Surrogate-model predictions for known or invented materials (not first-principles results):

Compound  Symmetry  System  Functional  Remark  Result
MnPt(110) (P4/mmm) contact on CdTe(110) (F-43m)  -  -  ML-r2SCAN+rVV10 with HSE06 band edges  this method failed a lab check  φBn 0.02 eV
Ca(111)/CaSnO3(001) interface  -  -  ML-r2SCAN+rVV10 with HSE06 band edges  -  φBn 0.07 eV
lacunar spinel AlMo4S8  F-43m  Al/Mo site exchange, charge: 0  ML-DFT-r2SCAN  -  formation energy of a close antisite pair 2.97 eV
AgGaSeS  Cc  neutral Se vacancy, Se-rich  ML-r2SCAN+rVV10  -  defect formation enthalpy ΔHf 2.50 eV
U2Ni2In  P4/mbm  -  ML-DFT-r2SCAN  -  heat of formation -0.23 eV atom⁻¹
Mg2Sn2Sb3P  C2  Vac_Mg, defect formation energy minimized over growth conditions  ML-r2SCAN+rVV10 with HSE06 band edges  further charges may be stable  formation energy with the Fermi level at midgap 1.83 eV
Y3Mg/HfO2 interface  -  -  ML-DFT-r2SCAN  a learned potential made the glass; this method failed a lab check  effective gate work function φm,eff 3.28 eV
SrHf0.25Ti0.75O3/SrHf0.25Sn0.75O3 interface (substrate: GdLuO3(001))  -  -  an ML model of a dielectric-dependent hybrid + spin-orbit coupling  this method failed a lab check  electron barrier from the first layer into the second layer 0.93 eV
Al2GeO(BO3)2  Fd-3  -  ML-DFT-HSE06  -  ion-clamped dielectric constant 2.57
CaIrSn  Pnma  Ca/Ir site exchange, charge: 0  ML-DFT-r2SCAN  -  formation energy of a close antisite pair 2.75 eV
Sr2Ge  Pnma  (001) surface  ML-DFT-r2SCAN  -  valence band maximum below the vacuum level 2.39 eV
monolayer WSi2N4 on Td-MoTe2  -  -  ML-r2SCAN+rVV10 with HSE06 band edges  this method failed a lab check  φBn 1.68 eV